formula & symmetry & system & method & remark & result \\
\hline
TiN (001)/baddeleyite-type HfO₂ (001) interface & - & - & ML-r²SCAN+rVV10 with HSE06 band edges & - & φ_Bn 1.23 eV \\
Ba3Sr4CaSi4 & Pnma & (100) surface, from the bulk band edges & ML-r²SCAN & - & VBM depth below vacuum 2.05 eV \\
rhombohedral Sc₂Pd₄TlSn & No. 166 & - & ML-r²SCAN & - & elastic shear modulus 34.8 GPa \\
VRh₃–diamond (001) interface & - & - & ML-r²SCAN with HSE06 band edges & this method failed a lab check & φ_Bn 4.26 eV \\
BeInAlSiP4 & I-4 & - & ML-r²SCANh & - & predicted VBM–CBM gap 2.17 eV \\
tetragonal ZrO₂ (100) on a BiOBr (001) substrate & - & - & ML-r²SCAN+rVV10 with HSE06 band edges & - & valence band offset E_v(ZrO₂) − E_v(BiOBr) 1.21 eV \\
a-Zn₀.₈Ta₀.₂O₁.₃ on top of GaN & - & - & ML-r²SCAN with hybrid band edges & a learned potential made the glass; this method failed a lab check & conduction-band offset ΔE_c (Zn₀.₈Ta₀.₂O₁.₃ relative to GaN) 0.28 eV \\
Rb₂HgO₂ (001) on a CaSO₄ (010) substrate & - & - & ML-r²SCAN+rVV10 with HSE06 band edges & - & valence band offset E_v(Rb₂HgO₂) − E_v(CaSO₄) 4.38 eV \\
In₀.₇₅Ga₀.₂₅As/AlAs₀.₈₁₂₅Sb₀.₁₈₇₅ heterojunction, strained to InP (001) & - & - & ML-HSE06 + SOC & this method failed a lab check & conduction band offset E_c(AlAs₀.₈₁₂₅Sb₀.₁₈₇₅) − E_c(In₀.₇₅Ga₀.₂₅As) 0.80 eV \\
rhombohedral Sr₆LuRh(BO₃)₆ & No. 148 & - & ML-r²SCAN & - & average electron effective mass 10.6 mₑ \\
cubic SnWO₃ & No. 221 & - & ML-r²SCAN+U & - & Drude plasma frequency 4.50 eV \\
NiAs₂–GaAs (001) interface & - & - & ML-r²SCAN with HSE06 band edges & this method failed a lab check & φ_Bn 0.84 eV \\